The (210) surface of TbIrGa3 (space group Pnma) was studied in ML-r²SCAN, where its surface energy equals 1.34 J/m².
A (331) slab of Ca2AlSbO6 (space group No. 225) was studied in ML-r²SCAN, where its surface energy equals 1.65 J/m².